Estimates for ideal, clean interfaces

{"formula": "C15 YPt2(110)/B2 VTc(111)", "xc": "ML-r2SCAN+rVV10", "ideal work of separation (W_sep) [J/m2]": 4.25}
{"formula": "Rh(001) on top of α-MoB-type WB(110)", "xc": "ML-r2SCAN+rVV10", "remark": "this method has passed no lab check, and failed one on pairs that react", "separation work [J/m2]": 4.89}
{"formula": "hexagonal TaS2(0001)/tetragonal Mo5Ge3(110)", "xc": "ML-r2SCAN+rVV10", "ideal work of separation (W_sep) [J/m2]": 1.63}
{"formula": "tetragonal ZrSiSe(001)/cubic RuAl(111)", "xc": "ML-r2SCAN+rVV10", "ideal work of separation (W_sep) [J/m2]": 1.95}
{"formula": "CuPd(110) on NbO(110) (niobium monoxide structure)", "xc": "ML-r2SCAN+rVV10", "remark": "this method has passed no lab check, and failed one on pairs that react", "separation work [J/m2]": 3.09}
{"formula": "hexagonal Hf(10-10)/tetragonal Ba2PbO4(001)", "xc": "ML-r2SCAN+rVV10", "remark": "this method failed a lab check: work of separation", "ideal work of separation (W_sep) [J/m2]": 3.11}
{"formula": "orthorhombic Ru2Si(010)/TaN(11-20) [P-6m2]", "xc": "ML-r2SCAN+rVV10", "ideal work of separation (W_sep) [J/m2]": 4.03}
{"formula": "R-3m Y2C(10-14) on P63/mmc Os(10-11)", "xc": "ML-r2SCAN+rVV10", "ideal work of separation (W_sep) [J/m2]": 3.42}
{"formula": "P42/mnm MoO2(001) on P41212 SiO2(001)", "xc": "ML-r2SCAN+rVV10", "remark": "this method failed a lab check: work of separation", "ideal work of separation (W_sep) [J/m2]": 3.44}
{"formula": "rutile IrO2(100)/hexagonal Nb3Te4(10-10)", "xc": "ML-r2SCAN+rVV10", "ideal work of separation (W_sep) [J/m2]": 2.25}
{"formula": "P-3m1 Mg3Sb2(10-11) on R-3m RbLaS2(10-14)", "xc": "ML-r2SCAN+rVV10", "ideal work of separation (W_sep) [J/m2]": 0.69}
{"formula": "Pm-3n W(110) on Fm-3m PbSe(110)", "xc": "ML-r2SCAN+rVV10", "remark": "this method failed a lab check: work of separation", "ideal work of separation (W_sep) [J/m2]": 2.23}
{"formula": "tetragonal MnAl(001)/tetragonal Si3Ge(110) [diamond structure (100)]", "xc": "ML-r2SCAN+rVV10", "remark": "this method failed a lab check: work of separation", "ideal work of separation (W_sep) [J/m2]": 3.2}
{"formula": "P21/m HfTe3(001) on I4/m Nb5Te4(110)", "xc": "ML-r2SCAN+rVV10", "ideal work of separation (W_sep) [J/m2]": 0.41}
{"formula": "anti-ThCr2Si2-type Gd2BiO2(001)/stannite Cu2CdGeTe4(001)", "xc": "ML-r2SCAN+rVV10", "remark": "this method failed a lab check: work of separation", "ideal work of separation (W_sep) [J/m2]": 2.22}
{"formula": "Pnma PdSi(011) on P4/mmm MnPd(001)", "xc": "ML-r2SCAN+rVV10", "ideal work of separation (W_sep) [J/m2]": 3.33}
{"formula": "hexagonal Pt2Ge(10-10)/hexagonal Cd(0001)", "xc": "ML-r2SCAN+rVV10", "ideal work of separation (W_sep) [J/m2]": 2.11}
{"formula": "cubic YPd3(100)/orthorhombic Ag2SO4(001)", "xc": "ML-r2SCAN+rVV10", "remark": "this method failed a lab check: work of separation", "ideal work of separation (W_sep) [J/m2]": 2.2}
{"formula": "cubic TaN(100)/cubic C(111)", "xc": "ML-r2SCAN+rVV10", "remark": "this method failed a lab check: work of separation", "ideal work of separation (W_sep) [J/m2]": 5.25}
{"formula": "stannite Ag2ZnSnS4(001)/orthorhombic Bi2GeO5(100)", "xc": "ML-r2SCAN+rVV10", "ideal work of separation (W_sep) [J/m2]": 0.51}
{"formula": "P63/mmc Ti3Al(10-10) on Pm-3m HoMg(100)", "xc": "ML-r2SCAN+rVV10", "ideal work of separation (W_sep) [J/m2]": 2.68}
{"formula": "RuAl(110) on top of rock salt-type KBr(001)", "xc": "ML-r2SCAN+rVV10", "remark": "this method failed a lab check: a work of adhesion's change between two substrates", "separation work [J/m2]": 0.48}
{"formula": "P-3m1 Ag2F(10-10) on P42/mnm SnO2(101)", "xc": "ML-r2SCAN+rVV10", "remark": "this method failed a lab check: work of separation", "ideal work of separation (W_sep) [J/m2]": 1.64}
{"formula": "cubic LaRh2(100)/cubic LiBr(110)", "xc": "ML-r2SCAN+rVV10", "remark": "this method failed a lab check: work of separation", "ideal work of separation (W_sep) [J/m2]": 0.74}